The numbers that follow are not calculations or measurements: all are machine-learned estimates of what the specified method would give. Some random noise has been added.

Surrogate HSE06 sequential binding energy (energy with which the preformed neutral cluster holds one further neutral interstitial) for an interstitial Co atom held at the vacancy-dopant cluster N2V in Si (silicon): 2.3 eV.
In the case of the Al3Sc(111)/rock salt-type TaN(001) interface after the addition of H at 3.5 atoms per nm² (remark: not checked against measurements), the relaxed separation work (lower of the values for leaving the impurity on the film or on the substrate) from surrogate r2SCAN is about 1.2 J m-2.
Evaluating the association energy (neutral defects, > 0 is attractive) for the Sb-vacancy pair (Sb_O–Va_O) in Cu2O (Pn-3m) with surrogate HSE06 gives 1.1 eV.
Checked the surrogate HSE06 binding energy (positive if they attract) (between neutral defects) for a Cr–B defect pair (Cr_{Si}–B_{Si}) in zircon-type ZrSiO4 and got 1.8 eV.
The surrogate r2SCAN data give the interface segregation energy for one Ag atom in an interstitial position at the Si(110) face beneath a layer of VGe2 (remark: an idealized interface) as -2.2 eV.
We report the surrogate r2SCAN segregation energy (final minus initial energy as the dopant leaves the semiconductor interior for the best interface site) for Bi on the Ge sublattice at the plane of contact between La and Ge(111) (remark: an idealized interface) as -2.6 eV.
At the surrogate r2SCAN level, the solute segregation energy (energy with the dopant at its preferred interface site less that with it in the semiconductor) for the Al interstitial at the boundary between Si(001) and a film of V3B2 (remark: an idealized interface) is about -2.3 eV.
In this work, the incremental binding energy (separate cluster and interstitial minus the combined complex, all neutral) for one Fe atom in an interstitial position trapped by a vacancy with three Ga on neighbouring lattice sites in diamond-cubic germanium at the surrogate HSE06 level is 2.60 eV.
